Properties predicted by machine learning for possibly hypothetical materials (not simulated directly).

Crystal & Space group & Theory & Elastic shear modulus [GPa] \\
\hline
Ta2SiGa2 & P4/mbm & ML-DFT-r2SCAN & 82 \\
Ta5TiVGe2B10 & P4/mmm, no. 123 & ML-DFT-r2SCAN & 174 \\
Sr3OTe2 & C2/c & ML-r²SCAN+rVV10 & 19.5 \\
Ba19O18(O2)2 & P4/mmm & ML-DFT-r2SCAN & 35.4 \\
La3Rh7Pd2 & R-3m & ML-DFT-r2SCAN & 48.6 \\
CuB6PdN6 & Pm-3m, no. 221 & ML-DFT-r2SCAN & 108 \\
Cd3Ga3Rh2N3O6 & P21, no. 4 & ML-r²SCAN+D4 & 46.8 \\
SrZn2CuSb3 & P-3m1, no. 164 & ML-DFT-r2SCAN & 17.0 \\
Mn2GaNi18Ir3 & P-1, no. 2 & ML-DFT-r2SCAN & 98 \\
K3In3Ge2Te8 & Pc, no. 7 & ML-DFT-r2SCAN & 8.4 \\
Y3PO6 & Imm2, no. 44 & ML-DFT-r2SCAN & 59 \\
Ge2Ga2O7 & P2/m, no. 10 & ML-DFT-r2SCAN & 68 \\
FrRbV2Ni2F12 & Imma, no. 74 & ML-r²SCAN+U & 31.6 \\
MgPtO2 & Fddd, no. 70 & ML-r²SCAN+U & 65 \\
Mo4Rh5Zn & P4/mmm, no. 123 & ML-DFT-r2SCAN & 134 \\
Te5O14I2 & P21, no. 4 & ML-r²SCAN+rVV10 & 25.3 \\